Crystal	Symmetry	Case	Method	Remark	Result
Hf0.74La0.15Zr0.11O1.925 glass	-	-	ML-r2SCAN with HSE06's shift	a learned potential made the glass; this method failed a lab check	predicted Tauc gap 5.41 eV
C10H16Ag2Br4N4	P2_1/c	-	ML-r2SCAN+rVV10	-	valence-band hole effective mass 3.15 m_e
CaSc2TiO6	R3	Cl_O	ML-HSE06	further charges may be stable	(+1/0) charge transition level above the VBM 4.17 eV
Zn0.47Si0.28Ge0.25O1.53 glass	-	-	ML-r2SCAN+rVV10	a learned potential made the glass	modulus of elasticity in tension 73 GPa
Ta2Pt4ZnSn	P4/mmm	-	ML-r2SCAN+rVV10	-	K0 227 GPa
Ni(111)/scheelite-type CaWO4(112)	-	-	ML-r2SCAN+rVV10 with HSE06 band edges	-	n-type Schottky barrier height 1.42 eV
ZrZnAl2(112) surface	P4/mmm	-	ML-r2SCAN+rVV10	-	surface energy 1.97 J/m^2
Si0.5Ti0.43Ta0.07O2.04 glass	-	-	ML-r2SCAN+rVV10	a learned potential made the glass	formation energy relative to the pure elements -3.08 eV atom⁻¹
silicon barium titanium oxynitride glass (Si0.74Ba0.21Ti0.05O0.895N0.597)	-	-	ML-r²SCAN	a learned potential made the glass	energy of formation (E_form) -2.23 eV atom⁻¹
BiOI(001)/cubic SrSnO3(110) heterointerface	-	-	ML-r2SCAN+rVV10 with HSE06 band edges	-	hole barrier from the film into the substrate 0.50 eV
HfTi3O8	P-1	H_i	ML-DD-RSH-CAM	further charges may be stable	(+1/0) charge transition level above the VBM 3.70 eV
CoAlGeO5	Pnnm	-	ML-r2SCAN+U	-	effective mass of electrons 2.8 m_e
Zr3Si2C2	P-3m1	(10-12) surface	ML-PBEsol	-	work function φ 3.66 eV
I41/amd Sn(100) on P2/c ScTaO4(110)	-	-	ML-r2SCAN+rVV10	this method failed a lab check	work of separation per unit area 0.49 J/m^2
In0.125Al0.75Ga0.125As/InP on InP(001)	-	-	ML-HSE06 with spin–orbit coupling	this method failed a lab check	hole barrier from the first layer into the second layer 0.18 eV
tetragonal ZrO2(101)/La2Si2O7(011) stack	-	-	ML-r2SCAN+rVV10	this method failed a lab check	work of separation per unit area 0.98 J/m^2
In3GaP4	P-43m	-	ML-TASK	-	predicted bandgap 1.86 eV
Zr0.95La0.05Ox glass	-	-	ML-r2SCAN with HSE06's shift	a learned potential made the glass; this method failed a lab check	predicted Tauc gap 5.08 eV
LaInO3/BiScO3 on KTaO3(001)	-	-	an ML model of a dielectric-dependent hybrid with spin–orbit coupling	this method failed a lab check	hole barrier from the first layer into the second layer -0.66 eV
trisodium antimonate (Na3SbO4)	P2/c	-	ML-r²SCAN	-	static dielectric constant κ 9.2
CsKNb4B2O14	R3m	-	ML-HSE06	-	ε_inf 4.14
Mn3Ta	P6_3/mmc	Ta–Mn exchange defect, charge: 0	ML-r²SCAN	-	swap energy ΔE_swap for two nearby atoms 0.47 eV
CdSe/InxGa1−xP (x = 0.25) interface grown on GaAs(001)	-	-	ML-HSE06 with spin–orbit coupling	this method failed a lab check	electron barrier from the first layer into the second layer 0.87 eV
amorphous S64Ti36 oxide	-	-	ML-r²SCAN	a learned potential made the glass	low-frequency dielectric constant 11.3